Mo(110)–ML Sb2Te3 interface by ML-r2SCAN+rVV10 with HSE06 band edges (remark: this method failed a lab check) → electron injection barrier -0.27 eV
Ag8Sb7AsO24 (space group C2, no. 5) by ML-r²SCAN → ε_elec from r2SCAN 5.06
Ba2Ga4SeBr4Cl4 (space group P-1, no. 2) by ML-r2SCAN+rVV10 (remark: without LO-TO splitting) → ω_max(Γ) 296 cm-1
CsAgMoS4 (space group P2, no. 3) by ML-r²SCAN → ε_elec from r2SCAN 4.84
Ga9Fe5Bi15Pt13 (space group I4mm, no. 107) by ML-r²SCAN → heat of formation -0.24 eV atom⁻¹
TiOs/AlAs(001) Schottky junction by ML-r²SCAN → interface energy 1.47 J/m^2
a-Si25.1Sr9.9Sc6.2O38.3N20.6 by an ML model of a learned potential → volumetric mass density 3.33 g/cm3
plutonium monoselenide (PuSe) (space group R-3m, no. 166), (0001)-oriented surface by ML-r²SCAN → E_surf 1.18 J/m^2
Ga2S3 (space group I41/amd), interstitial S by ML-HSE06 (remark: further charges may be stable) → (+/0) donor level above the valence band 0.86 eV
La2WO6 (space group C2/c, no. 15) by ML-HSE06 → estimated energy gap 4.39 eV
ZrC(100)–ML TiS3 interface by ML-r2SCAN+rVV10 → unrelaxed interfacial cleavage energy 0.69 J/m^2
orthorhombic NiFe2O4(100) [spinel (110)] on orthorhombic GdScO3(001) by ML-r2SCAN+rVV10 (remark: this method failed a lab check) → work of separation (WoS) 2.86 J/m^2
Pbcn BiVO4(010) on P-4m2 AlGaAs2(100) [zincblende (110)] by ML-r2SCAN+rVV10 with HSE06 band edges → band offset VBM(film) − VBM(substrate) -2.95 eV
cubic RbBr(110) on rhombohedral AgScO2(0001) by ML-r2SCAN+rVV10 (remark: this method failed a lab check) → work of separation (WoS) 0.94 J/m^2
LaSc2Bi2As (space group P3m1, no. 156) by ML-r²SCAN → ρ(300 K) 34.5 uOhm cm
Sr2LaTaO6 (space group C2/m, no. 12) by ML-HSE06 → high-frequency dielectric constant 3.86
(21-30)-oriented RePt2 surface (space group P-3m1, no. 164) by ML-r²SCAN → vacuum work function 5.28 eV
Zn6Sn4Ge2O15 (space group P2_12_12, no. 18) by ML-r2SCAN+U → estimated energy gap 1.98 eV
MoNiFe (space group R-3m) by ML-r²SCAN → ħω_p 2.94 eV
Ce3NiGe2 (space group Pnma) by ML-r²SCAN → heat of formation -0.74 eV atom⁻¹
crystalline PdRe in contact with a-SiO2 by ML-r²SCAN (remark: a learned potential made the glass; this method failed a lab check) → Φ_m,eff 4.61 eV
Ta3AlZn6O15 (space group Pbcm, no. 57) by ML-HSE06 → high-frequency dielectric constant 4.00
YMg2Ni4Ge8 (space group Ibam) by ML-r²SCAN → ħω_p 3.42 eV
Cu8Si3CS12 (space group P1, no. 1) by ML-optB86b-vdW → heat of formation -0.36 eV atom⁻¹